# Properties predicted by machine learning for real and hypothetical materials

When monoclinic strontium hexahydroxocuprate(II) (space group P2_1/c, No. 14) is calculated with ML-r2SCAN+U, with HSE06's ε∞, the total (electronic + ionic) dielectric constant is 11.
We ran ML-r2SCAN+U and HSE06 on NaYCu2O4 (space group I4/mmm) and found that its total (electronic + ionic) dielectric constant is 15.